A fitted model's guesses for known or invented materials (not first-principles results):

Crystal, Symmetry, Case, Functional, Remark, Result
SiO₂ (silicon(IV) oxide), P4₁2₁2, Na in an interstitial position (Naᵢ), "an ML model of the study of a defect (r²SCAN, against HSE06's band edges, with one trapped carrier's self-interaction removed)", further charges may be stable, ΔEf of the defect at midgap under optimal growth conditions for its formation -0.32 eV
MgGeAs2, I-42d, Si on Ge's site, "an ML model of the study of a defect (r²SCAN, against HSE06's band edges)", further charges may be stable, ΔEf of the defect at midgap under optimal growth conditions for its formation 0.10 eV
Na2TaNbO4, Pmma, interstitial H, "an ML model of the study of a defect (r²SCAN+rVV10, against HSE06's band edges)", further charges may be stable, ΔEf of the defect at midgap under optimal growth conditions for its formation 2.69 eV
Li₂BaSnS₄, P1, "vacancy on the Li sublattice (V_Li), in the growth environment that most promotes this defect", ML-r²SCAN with HSE06 band edges, further charges may be stable, E_form (EF at midgap) 0.36 eV
NaB₃, P4/mbm, Cr-on-Na substitution (Cr_Na), "an ML model of the study of a defect (r²SCAN, against HSE06's band edges)", further charges may be stable, ΔEf of the defect at midgap under optimal growth conditions for its formation 2.40 eV
BeO (beryllium monoxide), P6₃mc, "F-on-O substitution (F_O), in the growth environment that most promotes this defect", ML-r²SCAN with HSE06 band edges, further charges may be stable, E_form (EF at midgap) 0.80 eV
orthorhombic diruthenium trisilicide, -, "Al-on-Si substitution (Al_Si), in the growth environment that most promotes this defect", ML-r²SCAN with HSE06 band edges, further charges may be stable, E_form (EF at midgap) 0.18 eV
Li₂LaBiTe, R-3m, "vacancy on the La sublattice (V_La), in the growth environment that most promotes this defect", ML-r²SCAN+rVV10 with HSE06 band edges, further charges may be stable, E_form (EF at midgap) 2.28 eV
CdSbSe₂Cl, Pnma, "Sb-on-Cd antisite defect (Sb_Cd), in the growth environment that most promotes this defect", ML-r²SCAN with HSE06 band edges, further charges may be stable, E_form (EF at midgap) 0.09 eV
Sr₂Y₂Se₅, Pbam, "vacancy on the Se sublattice (V_Se), in the growth environment that most promotes this defect", ML-r²SCAN+rVV10 with HSE06 band edges, further charges may be stable, E_form (EF at midgap) 0.00 eV
Cs₂LuP₂S₇, C2, "vacancy on the S sublattice (V_S), in the growth environment that most promotes this defect", ML-r²SCAN+rVV10 with HSE06 band edges, further charges may be stable, E_form (EF at midgap) 0.82 eV
ordered ZnSiAs₀.₅P₁.₅, C2, H in an interstitial position (Hᵢ), "an ML model of the study of a defect (r²SCAN, against HSE06's band edges)", further charges may be stable, ΔEf of the defect at midgap under optimal growth conditions for its formation 1.74 eV